Predictions of a model fitted to DFT for possibly hypothetical materials.

According to ML-HSE06 with spin–orbit coupling, the junction between In0.4375Ga0.5625As0.625Sb0.375 and InxGa1−xAs (x = 0.5625), strained to In0.5Al0.5As (110) (remark: this method failed a lab check) has a hole barrier from the first layer into the second of 0.46 eV.
According to ML-HSE06 with spin–orbit coupling, the junction between AlAs and In0.25Al0.3125Ga0.4375As0.375P0.625, strained to GaAs (110) (remark: this method failed a lab check) has a hole barrier from the first layer into the second of -0.13 eV.